Surrogate-model predictions

Q: What does ML-estimated HSE06 give for As on Ge's site next to interstitial Li in diamond-cubic Ge (Fd-3m)?
A: The E_bind (energy released on pairing) for (As_Ge–Li_i)⁺² formed from As_Ge⁺¹ + Li_i⁺¹ is -0.33 eV.

Task: estimate the surrogate HSE06 result for the W_Al-Vac_Al complex in 2H-AlN.
Answer: E_bind (energy released on pairing) for (W_Al–Vac_Al)⁺² formed from W_Al⁺² + Vac_Al⁰ 2 eV

Q: What does surrogate HSE06 give for the Vac_Ga-Cu_i complex in wurtzite GaN (#186) (remark: shallow levels aren't counted)?
A: The donor level (0/+1) above Ev is 0.55 eV.

Q: What does estimated HSE06 give for La on Zn's site next to Ta on Zn's site in zinc-blende ZnSe (F-43m)?
A: The E_bind (energy released on pairing) for (La_Zn–Ta_Zn)⁺² formed from La_Zn⁺¹ + Ta_Zn⁺¹ is -0.18 eV.